- monoclinic K1 Sb1 (space group #14), S dopant on a Sb site (S_Sb): ML-r2SCAN+rVV10 with HSE06 band edges (remark: further charges may be stable) (0/+) donor level above the valence band 0.5 eV
- monoclinic arsenic telluride (space group #12), Nb dopant on an As site (Nb_As): ML-DD-RSH-CAM (remark: further charges may be stable) (0/+) donor level above the valence band 0.4 eV
- rhombohedral Al1 Cd2 O6 Ta1 (space group #148), W dopant on a Ta site (W_Ta): ML-r2SCAN with HSE06 band edges (remark: further charges may be stable) (0/+) donor level above the valence band 3.7 eV
- Sr2SnS4 (space group Ama2), Mg on Sn's site: ML-DFT-HSE06 (remark: further charges may be stable) (0/+) donor level above the valence band 1.1 eV
- monoclinic lithium tungstate (space group #13), Li-site vacancy (V_Li): ML-r2SCAN+rVV10 with HSE06 band edges (remark: further charges may be stable) (0/+) donor level above the valence band 1.0 eV
- orthorhombic scandium aluminate (space group #62), Cl dopant on an O site (Cl_O): ML-r2SCAN with HSE06 band edges (remark: further charges may be stable) (0/+) donor level above the valence band 5.8 eV
- orthorhombic lanthanum tantalate (space group #30), Fe dopant on a Ta site (Fe_Ta): ML-DFT-HSE06 (remark: further charges may be stable) (0/+) donor level above the valence band 0.6 eV
- orthorhombic As1 Ge1 P1 Zn1 (space group #24), P-site vacancy (V_P): ML-r2SCAN with HSE06 band edges (remark: further charges may be stable) (0/+) donor level above the valence band 0.4 eV
- AlN (space group P63mc), Si on Al's site: ML-DFT-HSE06 (remark: further charges may be stable) (0/+) donor level above the valence band 5.4 eV
- CsSi3O6(OH) (space group P212121), P on Si's site: ML-r2SCAN with HSE06 band edges (remark: further charges may be stable) (0/+) donor level above the valence band 5.3 eV
- rhombohedral B14 Ca6 O42 Ti1 Zr7 (space group #148), Cr dopant on a Ti site (Cr_Ti): ML-DFT-HSE06 (remark: further charges may be stable) (0/+) donor level above the valence band 0.6 eV
- hexagonal Ag1 Ba5 P3 (space group #193), P-site vacancy (V_P): ML-DFT-HSE06 (remark: further charges may be stable) (0/+) donor level above the valence band 0.7 eV